Machine-learning estimates, not calculations

| crystal | symmetry | system | theory | remark | result |
|---|---|---|---|---|---|
| SiC | P63mc | As migration by the vacancy mechanism, 4H, on C's site, paired with a vacancy of C, charge -2 | ML-predicted r2SCAN meta-GGA | - | migration barrier 3.29 eV |
| monoclinic HfO2 | P21/c | P on Hf's site next to interstitial H | ML-estimated HSE06 hybrid DFT | shallow levels aren't counted | (0/2−) charge transition level above the VBM 4.5 eV |
| corundum (Al$_{2}$O$_{3}$) | - | substitutional iron impurity at the aluminum site adjacent to a substitutional iron impurity at the aluminum site (Fe$_{Al}$–Fe$_{Al}$) | ML-estimated HSE06 hybrid DFT | shallow levels aren't counted | (3−/4−) charge transition level above the VBM 7.97 eV |
| diamond cubic Si | Fd-3m | interstitial Fe next to interstitial Mn | ML-HSE06 hybrid DFT | - | E$_{bind}$ for Fermi level at the conduction band minimum (> 0 is attractive) 0.57 eV |
| monoclinic ZrO2 | P21/c | La on Zr's site next to interstitial Mn | surrogate HSE06 hybrid DFT | - | E$_{bind}$ for neutral defects (> 0 is attractive) 3.23 eV |
| GaN | - | substitutional copper impurity at the gallium site adjacent to a substitutional lanthanum impurity at the gallium site (Cu$_{Ga}$–La$_{Ga}$) | ML-HSE06 hybrid DFT | - | E$_{bind}$ for (Cu$_{Ga}$-La$_{Ga}$)$^{0}$ formed from Cu$_{Ga}^{0}$ + La$_{Ga}^{0}$ (> 0 is attractive) 0.52 eV |